A fitted model's guesses.

At the ML-r2SCAN+rVV10 with HSE06 band edges level, hexagonal MoTe2 (0001) deposited on cubic PbS (111) shows a VBO (film − the substrate) of -0.9 eV.
According to ML-r2SCAN, the Ag(Zr) alloy at 500 K has a GB segregation free energy of -0.2 eV.